Rough figures, taken from calculations and perturbed at random.

For Be_Ga–Be_Ga in GaN, approximate r2SCAN gives the transition level ε(-/2-) measured from the VBM as 1.3 eV.
The conduction band offset ΔEc (positive if lower in Si) obtained with approximate HSE06 for the interface of Si0.75Ge0.25 on Si(110) (remark: the alloy is an ordered stand-in) is about -0.09 eV.
Method: approximate HSE06 + SOC; property: conduction band offset ΔEc (positive if lower in In0.6875Ga0.3125As0.8125P0.1875); structure: In0.6875Ga0.3125As0.8125P0.1875/InP on InP(001); value: about 0.50 eV.
[approximate r2SCAN] The ΔE (main interface site → interfacial interstitial site) for In0.25Ga0.75As on GaAs(001) with H incorporated interstitially at the interface (1.56·10¹⁴ at./cm²) is -0.04 eV.
We report the approximate r2SCAN interfacial segregation energy relative to bulk In0.5Ga0.5P for the B-on-Ga or B-on-In substitutional defect at the interface of In0.5Ga0.5P on (001) GaAs (0.78·10¹⁴ at./cm²) as -0.1 eV.
Evaluating the metastable transition level ε(5-/6-) measured from the VBM for C_Al–N_O in alpha-Al2O3 (R-3c) (remark: C_Al–N_O(-6) can rearrange into a lower defect; C_Al–N_O(-6) has rearranged away from the named sites; some electrons of C_Al–N_O(-6) may be the host's own; C_Al–N_O(-6) may not be converged; the host may rearrange around C_Al–N_O(-6)) with approximate r2SCAN gives 6.85 eV.
For reference, the approximate r²SCAN+rVV10 with HSE06 band edges conduction band offset ΔEc (positive if lower in CaI2) for BN/CaI2 bilayer is about 1.52 eV.
[approximate HSE06 + SOC] The conduction band offset ΔEc (positive if lower in Hg0.0625Zn0.9375Se0.75Te0.25) for Hg0.0625Zn0.9375Se0.75Te0.25/HgMgS (6.25% Hg), (001) orientation, at the in-plane lattice constant of GaAs is 0.21 eV.
In the approximate HSE06 description of Mg on Ga's site next to Zn on Ga's site in wurtzite GaN (P63mc), the pairing energy (neutral pair from neutral constituents, energy cost of separating the pair) is 0.8 eV.
For the migration barrier within the (0 0 1) plane for vacancy-mediated Cl diffusion on the O sublattice in rhombohedral LiTaO3 (q=+3) (remark: The guest and the vacancy have formal charges of one sign, so they may repel, and be kept together only by the definition), the approximate r2SCAN value is about 1.1 eV.
In the approximate r2SCAN description of Ge in place of Al or Ga at the interface of Al0.25Ga0.75As on GaAs(001) (0.78×10¹⁴ per cm²), the interfacial segregation energy relative to bulk Al0.25Ga0.75As is -0.05 eV.
Estimated transition level ε(+/0) measured from the VBM for F on O's site next to Y on Hf's site in HfZrO4 (Pc, an ordered alloy) (approximate HSE06): about -0.24 eV.
The approximate r2SCAN functional places the transition level ε(0/-) measured from the VBM for N on O's site in rutile SnO2 (P42/mnm) at about 1.5 eV.
The short answer is that the approximate r2SCAN upper limit on E_mig for 3D diffusion for Sn interstitial migration in β-Ga2O3 (q=+2) is 2.0 eV.
Approximate r2SCAN puts the migration barrier for 3D percolation for Ga interstitial migration in anatase TiO2 (q=+3) at 0.97 eV.
Entry for Be on Ga's site next to Cd on Ga's site in wurtzite GaN (P63mc) (remark: the host may rearrange around Be_Ga–Cd_Ga(+1)): approximate r2SCAN metastable transition level ε(+/0) measured from the VBM = about -0.49 eV.
